Approximate values: calculated results with some random noise added.

The table lists the approximate LDA (VASP, on a learned potential's structure, mesh ang: 32) segregation energy per defect for the Σ13(134) GB of Mo (one V_Mo each at the loosely and tightly packed sites) as -2.66 eV.
For a defect pair of silicon incorporated on the gallium sublattice and silicon incorporated on the gallium sublattice in CuAu-I ordered InGaAs₂ (P4̄m2, tetragonal, long-range-ordered alloy) (remark: Si_Ga–Si_Ga(+2) can rearrange into a lower defect), the complex binding energy (neutral pair from neutral constituents, energy released on pairing) at the approximate HSE06 level of theory is about -0.5 eV.
As for a defect pair of aluminum incorporated on the gallium sublattice and magnesium incorporated on the gallium sublattice in beta-gallia, the complex binding energy (n-type limit, E_F = E_c, energy released on pairing) with approximate HSE06 comes out at -0.28 eV.
When a defect pair of cadmium incorporated on the gallium sublattice and zinc incorporated on the gallium sublattice in gallium(III) nitride (GaN) is treated with approximate HSE06, the trap level E_t − E_v (0/1−) is about 0.20 eV.
Checked the approximate HSE06 with spin–orbit coupling valence band discontinuity ΔE_v (positive if higher in the first layer) for the ZnS₁₋ₓTeₓ (x = 0.8125)–InP heterointerface (substrate: InP(110)) and got 0.29 eV.
According to approximate r²SCAN+rVV10 with HSE06 band edges, the Φ_Bn for the fcc Cu(100)/cubic ZnSe(100) interface (remark: this method failed a lab check: a barrier's change between two metals on one substrate) equals about 1.6 eV.
[approximate r²SCAN] The grain boundary segregation free energy for Tl-doped hcp-Co at 400 K is about -0.67 eV.
